At the ML-r²SCAN level, orthorhombic YMg2 in Pnma (remark: without LO-TO splitting) shows a highest Γ-point phonon frequency of 262 cm⁻¹.

At the ML-HSE06 level, substitutional zinc on the lithium site (ZnLi) in cubic Li2MgSi in P-43m (remark: further charges may be stable) shows a (1+/0) CTL above the VBM of 0.5 eV.

According to ML-r²SCAN, tetragonal NiPtS2 in I4_122 (temperature: 300) has a directionally averaged lattice thermal conductivity κ_l at 300 K for a monoisotopic composition (Peierls–Boltzmann equation, r2SCAN) of 31 W m-1 K-1.

At the ML-r2SCAN+rVV10 with HSE06 band edges level, monolayer MoSSe (Se side down) on Cd(10-10) (remark: this method failed a lab check) shows a Schottky barrier to the conduction band of 0.7 eV.

According to ML-HSE06, Li5AlSi2O8 in Cmmm has a predicted VBM–CBM gap of 6.9 eV.

According to ML-r²SCAN, hexagonal LiAgTl in P6_3/mmc has a bulk modulus B_0 of 45 GPa.

At the ML-HSE06 + spin-orbit coupling level, an AlSb/AlxGa1−xSb (x = 0.0625) heterostructure, coherently strained to (001)-oriented Al0.5Ga0.5Sb (remark: this method failed a lab check) shows a conduction band offset ΔE_c (positive if lower in AlSb) of -0.5 eV.

According to ML-r2SCAN+rVV10 with HSE06 band edges, I-42d CuInS2(101) on Pbcn MgNb2O6(010) has a valence band offset ΔE_v (positive if lower in MgNb2O6) of 3.1 eV.

According to ML-RPBE, the (11-2) surface of Ba2Sr3Pd2 in C2/m has a RPBE adsorption energy of O of -2.2 eV.

According to ML-r2SCAN+U, the (01-12) surface plane of rhombohedral BaBiFeTiO6 in R3 has a surface energy σ of 0.9 J/m^2.

At the ML-r2SCAN with HSE06 band edges level, the Mo3Si/Ga2AsP (001) interface (remark: this method failed a lab check) shows a Schottky barrier to the conduction band of 1.0 eV.

At the ML-r2SCAN+rVV10 level, CuZn (110) bonded to WO2 (100) (tugarinovite type) (remark: this method failed a lab check) shows a work of separation of 1.4 J/m^2.

According to ML-r2SCAN+rVV10, amorphous Al69C23B8 oxide (remark: a learned potential made the glass) has a tensile modulus of 121 GPa.

According to ML-r²SCAN, amorphous Si60Al23La10Sc7 oxide (remark: a learned potential made the glass) has a form. energy of -3.1 eV/atom.

At the ML model of the study of a defect (r2SCAN, against HSE06's band edges) level, Ho on Ga's site in Y3Ga5O12 in Ia-3d (remark: further charges may be stable) shows an E_f(defect) at E_F = (E_V + E_C)/2 for the most favorable chemical potentials of 0.7 eV.

According to ML-r2SCAN with HSE06 band edges, substitutional nitrogen on the selenium site (NSe) in wurtzite-stannite Cu2HgSiSe4 (remark: further charges may be stable) has a (0/1-) CTL above the VBM of 0.1 eV.

At the ML-r²SCAN level, the (10-14) surface of LiScGe3O8 in R-3m shows a valence band maximum below the vacuum level of 7.0 eV.

At the ML-HSE06 level, the (110) surface of SrNiF4 in Cmc21 (from the bulk band edges) shows a valence band maximum below the vacuum level of 7.5 eV.

According to ML-r²SCAN, Ba3Nb on amorphous SiO2 (remark: a learned potential made the glass) has a W_sep (unrelaxed) of 2.9 J/m^2.

At the ML-r²SCAN level, the (112) surface plane of tetragonal CoIrGa2 in P4/mmm shows a work function φ of 4.8 eV.

According to ML-r²SCAN, the Sc impurity in Rh at T = 800 K has an intergranular segregation free energy of -0.4 eV.

According to ML-r²SCAN, a neutral Y vacancy in Y2O2(CO3) in C2/c (Y-rich) has a formation enthalpy of 14.2 eV.

At the ML-r2SCAN+rVV10 level, Sn and Cd on each other's sites in CdSn2As2 in R-3m (charge: 0) shows a formation energy of a close antisite pair of 0.2 eV.

According to ML-r2SCAN+rVV10 with HSE06 band edges, tetragonal Zn3P2 (001)/α-SrTa2O6 (100) has a valence band offset ΔE_v (positive if lower in SrTa2O6) of 4.7 eV.

According to ML-r2SCAN+rVV10, monoclinic C8H12I4 in P2_1/c has a formation energy of 0.0 eV/atom.

According to ML-r²SCAN, gallium dissolved at low concentration in hexagonal Re in P6_3/mmc has a solution energy E_sol (elemental solute reference) of 0.4 eV.

According to ML-r2SCAN+rVV10, the (111) surface plane of triclinic C28H30MnN4O8 in P-1 has a surface energy σ of 0.2 J/m^2.

According to ML-r2SCAN+rVV10, Li3BiSb2Pd5S2 in Pnma has a G of 25 GPa.

At the ML-r²SCAN level, the a-SiO2/a-HfO2 interface with PaO_x interlayer (remark: a learned potential made the glass; this method failed a lab check; the HfO2 is largely crystalline) shows a shift in threshold voltage of -0.21 V.

According to an ML model of the study of a defect (r2SCAN, against HSE06's band edges), Dy on Al's site in Ga7AlP8 in F-43m (remark: further charges may be stable) has an E_f(defect) at E_F = (E_V + E_C)/2 for the most favorable chemical potentials of 2.3 eV.

At the ML-r²SCAN level, the a-HfO2–InAl interface (remark: a learned potential made the glass; this method failed a lab check) shows an effective work function of 3.6 eV.

At the ML-HSE06 + spin-orbit coupling level, a Si1−xGex (x = 0.53125)/Si heterostructure, coherently strained to (110)-oriented GaAs (remark: this method failed a lab check) shows a valence band offset ΔE_v (positive if lower in Si) of 0.3 eV.